# Estimates from a network trained on simulations for real and hypothetical materials (not simulated directly)

MnHPO₃·H₂O in Pca2₁ by ML-r2SCAN+U+rVV10 => shear modulus 16.9 GPa
SrZr gate on amorphous alumina by ML-r²SCAN (remark: a learned potential made the glass) => unrelaxed work of separation 2.52 J/m²
LuY₂TiO in P4/mmm by ML-r²SCAN => plasma frequency 1.98 eV
glassy Si–Al–Ta–B–O (26.9 at.% Si, 2.4 at.% Al, 2.4 at.% Ta, 2 at.% B and 66.3 at.% O) by ML-r2SCAN+rVV10 (remark: a learned potential made the glass) => formation energy -2.96 eV/atom